Estimates, from a fitted model

For each compound: ML-estimated band gap [eV]; ML-estimated Knoop hardness [GPa]
TlBr₃ (C2/m) | 2.16 0.388
Y₂SiSe₅ | 1.88 3.24
PtOS | 1.20 5.3
Ga₀.₉B₀.₁As | 1.40 7.2
Cd₀.₃₈Ca₀.₆₂BiBrO₂ | 3.09 1.90
KNi₂S₃ | 0.89 1.71
Ni₀.₁Mg₀.₉O | 4.99 9.5
Eu(AsO2)2 | 2.37 3.07
GaCu0.92Au0.08Cl4 | 3.46 1.40
TlSr₂YO₅ | 2.87 5.3
Tl₀.₉₆Rb₀.₀₄SnI₃ | 1.95 0.418
Na3VO4 (Pmn21) | 3.75 2.68
Yb₆Mg₃WSe₁₄ | 1.37 2.64
SnSc₄Te₇ | 0.51 2.00
SbSe₀.₉S₀.₁I | 1.65 0.67
Rb(GeS2)2 | 2.85 1.24